Estimates, from a fitted model

# ML-estimated band gap [eV]; ML-estimated average volume per atom [Å³/atom]; ML-estimated Debye temperature θ_D [K]; ML-estimated thermal conductivity [W/m·K]
Cs1.2Rb0.8VAgS4 = 1.77, 29.9, 160, 0.65
orthorhombic KAg0.85Li0.15Se4 (P212121) = 1.75, 28.1, 160, 0.55
I0.05Cl0.95 = 2.77, 28.4, 140, 0.95
K2CoBr4 = 3.33, 32.6, 150, 1.00
Cr4SnSe7 = 0.76, 21.0, 250, 1.73
Na3Ta2Ag3S8 = 2.45, 23.2, 180, 0.72
strontium nitride = 0.99, 22.8, 290, 2.41
Sn0.8Ge0.2Se = 0.90, 26.1, 190, 0.83